Estimated by a model fitted to DFT

Within ML-predicted r2SCAN+rVV10, Im-3m Na(100) on C2/m Ga2O3(100) (remark: this method failed a lab check: work of separation) is found to have a separation work of 0.72 J m⁻².

Within ML-predicted r2SCAN+rVV10, bcc tungsten(100) deposited on Nb$_3$Si$_2$(110) is found to have a separation work of 5.61 J m⁻².

BaAg$_2$(011) deposited on AgScO$_2$(0001) was studied in ML-predicted r2SCAN+rVV10 (remark: this method failed a lab check: work of separation), where its separation work equals 2.63 J m⁻².

a film of scandium(0001) on ruthenium diboride-type osmium diboride (210) was studied in ML-predicted r2SCAN+rVV10 (remark: this method has passed no lab check, and failed one on pairs that react), where its ideal work of separation (W$_{sep}$) equals 4.31 J m⁻².